At the ML-r2SCAN level, Y2ScIn3Ga4Au4 (Im-3, No. 204) shows a formation energy of -0.59 eV/atom.